Rough figures, taken from calculations and perturbed at random

| Formula | System | Functional | Result |
|---|---|---|---|
| wurtzite GaN | As_N-C_N pair | approximate HSE06 | pair binding energy at total charge +2 1.55 eV |
| bulk hexagonal BN | C-on-N substitution and substitutional Be on the B site on neighbouring sites | approximate HSE06 | energy of the -1/-2 transition above the valence band top 3.44 eV |